Rough figures, taken from calculations and perturbed at random.

In approximate HSE06, the pairing energy for Fermi level at the valence band maximum (positive = bound) associated with the hydrogen-hydrogen pair (H_i–H_i) in rhombohedral LaAlO3 is 0.0 eV.
Going by approximate r²SCAN, the transfer energy from bulk Si to bulk Ge for interstitial O at the Ge/Si(110) interface (1.59×10¹⁴ per cm²) should be 1.53 eV.
[approximate HSE06] The pairing energy for Fermi level at the valence band maximum (positive = bound) for the titanium-phosphorus pair (Ti_Si–P_Si) in β-Si3N4 is 0.42 eV.
[approximate HSE06] The impurity segregation energy (interface minus bulk AlAs) for an interstitial copper atom at the interface of AlAs grown on (001)-oriented GaAs (1.56×10¹⁴ per cm²) is about -0.1 eV.
